| crystal | space group | functional | transverse sound speed [km/s] |
|---|---|---|---|
| ordered Sr₁.₅Ca₁.₅Ag₆Ir₂Pt | I4/mmm | ML-DFT (r2SCAN) | 1.82 |